Machine-learning estimates, not calculations

[surrogate r²SCAN+rVV10] cubic Laves phase YNi2(111) grown on hexagonal Na3As(10-10) (remark: this method failed a lab check: work of separation): ideal work of separation (W_sep) = 1.5 J/m2
[surrogate r²SCAN+rVV10] cubic SrSe(100) grown on zircon GdVO4(110): ideal work of separation (W_sep) = 0.59 J/m2
[surrogate r²SCAN+rVV10] high-temperature BaGeO3(001) grown on orthorhombic LaRhO3(110): ideal work of separation (W_sep) = 1.35 J/m2
[surrogate r²SCAN+rVV10] P63/mmc Mg(0001) on P63mc ZnO(11-20) (remark: this method failed a lab check: work of separation): ideal work of separation (W_sep) = 1.46 J/m2
[surrogate r²SCAN+rVV10] tetragonal PdHg(101) grown on tetragonal CsAgO(110) (remark: this method failed a lab check: work of separation): ideal work of separation (W_sep) = 0.59 J/m2
[surrogate r²SCAN+rVV10] tetragonal CuGaSe2(110) grown on antifluorite K2Te(110): ideal work of separation (W_sep) = 0.57 J/m2
[surrogate r²SCAN+rVV10] cubic Co2MnSi(111) grown on tetragonal NbAs(103): ideal work of separation (W_sep) = 3.28 J/m2
[surrogate r²SCAN+rVV10] face-centered cubic Pt(100) grown on triclinic Fe3Al2Si3(001) (remark: this method failed a lab check: work of separation): ideal work of separation (W_sep) = 5.26 J/m2